crystal	symmetry	method	E_f [eV/atom]
rhombohedral CuCr(NO3)2	R-3	ML-HSE06	-0.78
orthorhombic ZrCuO3	Pnma	ML-r²SCAN+U	-2.53
V2W4Mo	P1	ML-r²SCAN	-0.07
monoclinic AgZnB4C16N16	C2/m	ML-r²SCAN+rVV10	0.26
orthorhombic CuAsSe	Pnma	ML-r²SCAN+rVV10	-0.15
ZnSc2Ga2O7	P3m1	ML-r²SCAN	-2.73
cubic HfTaIr6	Fm-3m	ML-r²SCAN	-0.81
Ca6Y15Zn4Co6Pt	I4/mmm	ML-r²SCAN	-0.18
Ta2Fe3Co4Pd9	P4/mmm	ML-r²SCAN	-0.16
SrRh2Al4	P21/c	ML-r²SCAN	-0.75
monoclinic ZrTa2O7	P21/c	ML-r²SCANh	-3.32
NaLi2Fe3O6	P-4	ML-r²SCAN+U	-1.85